Surrogate-model predictions:

- Ca3Y2Si3O12 [I4_1/acd, #142]: ML-HSE predicted bandgap energy 6.15 eV
- Cs2AgTaTe4 [Fddd, #70], (010)-oriented surface: ML-r2SCAN+rVV10 ionisation energy 4.42 eV
- Sc4InN3 [P63/mmc]: ML-r²SCAN electron-phonon resistivity at 300 K 17.7 μΩ·cm
- Mg4NiSc [Immm, #71], (011)-oriented surface: ML-RPBE ΔE_OH* (RPBE) -1.78 eV
- Pt(001) on top of Ti-terminated Ti2AlC(0001) (211 MAX structure): ML-r2SCAN+rVV10 (remark: this method failed a lab check) work of separation 6.45 J m-2
- Cu3Au(111) on top of Si-terminated La2SiO5(010) (X1 oxyorthosilicate structure): ML-r2SCAN+rVV10 with HSE06 band edges φBn 2.47 eV
- Pb(111) on top of C(111) (diamond structure): ML-r2SCAN+rVV10 with HSE06 band edges φBn 3.77 eV
- MnSn4 [I4/m, #87], (121)-oriented surface: ML-r²SCAN surface formation energy 0.45 J m-2